Q: What does ML-r²SCAN give for N and O on each other's sites in TaSi7CN7O4 (P-1) (charge: 0)?
A: The formation energy of a pair of neighbouring anti-site defects is 1.02 eV.

Task: estimate the ML-r²SCAN result for Pd and Rb on each other's sites in Rb2Pd(BrO3)6 (R-3) (charge: 0).
Answer: formation energy of a pair of neighbouring anti-site defects 3.94 eV

Task: estimate the ML-r²SCAN result for Ca and Co on each other's sites in CaCoO3 (Cmcm) (charge: 0).
Answer: formation energy of a pair of neighbouring anti-site defects 3.83 eV

Task: estimate the ML-r2SCAN+rVV10 result for the U_Rb + Rb_U antisite pair in orthorhombic UCoRbS3 (No. 63) (charge: 0).
Answer: formation energy of a pair of neighbouring anti-site defects 2.82 eV